Neural-network predictions for known or invented materials (not calculations)

[ML-r2SCAN+rVV10] bilayer of Bi2TeSe2 (remark: this method failed a lab check): interlayer separation energy = 0.29 J/m2
[ML-r2SCAN+rVV10] bilayer Ta2CoSe6 (remark: this method failed a lab check): interlayer separation energy = 0.35 J/m2
[ML-r2SCAN+rVV10] bilayer GeI2 (remark: this method failed a lab check): interlayer separation energy = 0.20 J/m2
[ML-r2SCAN+rVV10] bilayer of IrSe2 (remark: this method failed a lab check): interlayer separation energy = 0.61 J/m2
[ML-r2SCAN+rVV10] bilayer CoI2 (remark: this method failed a lab check): interlayer separation energy = 0.22 J/m2
[ML-r2SCAN+rVV10] bilayer of ScOCl (remark: this method failed a lab check): interlayer separation energy = 0.21 J/m2
[ML-r2SCAN+rVV10] bilayer of MgMoSeO6 (remark: this method failed a lab check): interlayer separation energy = 0.46 J/m2
[ML-r2SCAN+rVV10] bilayer of ThTe2Br2 (remark: this method failed a lab check): interlayer separation energy = 0.23 J/m2
[ML-r2SCAN+rVV10] bilayer of Ta2PtS6 (remark: this method failed a lab check): interlayer separation energy = 0.34 J/m2
[ML-r2SCAN+rVV10] bilayer of As2Pd3Te5 (remark: this method failed a lab check): interlayer separation energy = 0.54 J/m2
[ML-r2SCAN+rVV10] bilayer of NbTe4I (remark: this method failed a lab check): interlayer separation energy = 0.28 J/m2
[ML-r2SCAN+rVV10] bilayer of ScAgP2S6 (remark: this method failed a lab check): interlayer separation energy = 0.24 J/m2
[ML-r2SCAN+rVV10] bilayer CrSbS4 (remark: this method failed a lab check): interlayer separation energy = 0.27 J/m2
[ML-r2SCAN+rVV10] bilayer of SnSb2P4 (remark: this method failed a lab check): interlayer separation energy = 0.35 J/m2
[ML-r2SCAN+rVV10] bilayer of HfTeS4 (remark: this method failed a lab check): interlayer separation energy = 0.26 J/m2
[ML-r2SCAN+rVV10] bilayer of LiTa2S4 (remark: this method failed a lab check): interlayer separation energy = 0.39 J/m2
[ML-r2SCAN+rVV10] bilayer LiAuI4 (remark: this method failed a lab check): interlayer separation energy = 0.25 J/m2
[ML-r2SCAN+rVV10] bilayer of PdAsSe (remark: this method failed a lab check): interlayer separation energy = 0.46 J/m2
[ML-r2SCAN+rVV10] bilayer of La2SI2 (remark: this method failed a lab check): interlayer separation energy = 0.21 J/m2
[ML-r2SCAN+rVV10] bilayer of TaTeS (remark: this method failed a lab check): interlayer separation energy = 0.36 J/m2
[ML-r2SCAN+rVV10] bilayer WCu2Te4 (remark: this method failed a lab check): interlayer separation energy = 0.34 J/m2
[ML-r2SCAN+rVV10] bilayer of MgFe2Te4 (remark: this method failed a lab check): interlayer separation energy = 0.31 J/m2
[ML-r2SCAN+rVV10] bilayer of CdCo2Se4 (remark: this method failed a lab check): interlayer separation energy = 0.43 J/m2
[ML-r2SCAN+rVV10] bilayer GeF4 (remark: this method failed a lab check): interlayer separation energy = 0.32 J/m2
[ML-r2SCAN+rVV10] bilayer of Cu2WS4 (remark: this method failed a lab check): interlayer separation energy = 0.27 J/m2
[ML-r2SCAN+rVV10] bilayer of NbTe2 (remark: this method failed a lab check): interlayer separation energy = 0.45 J/m2
[ML-r2SCAN+rVV10] bilayer Ta2AgS4 (remark: this method failed a lab check): interlayer separation energy = 0.40 J/m2
[ML-r2SCAN+rVV10] bilayer of MoGeTe3 (remark: this method failed a lab check): interlayer separation energy = 0.31 J/m2
[ML-r2SCAN+rVV10] bilayer of NiTeS4 (remark: this method failed a lab check): interlayer separation energy = 0.32 J/m2
[ML-r2SCAN+rVV10] bilayer MnCl2 (remark: this method failed a lab check): interlayer separation energy = 0.19 J/m2
[ML-r2SCAN+rVV10] bilayer YMo2Te2 (remark: this method failed a lab check): interlayer separation energy = 0.36 J/m2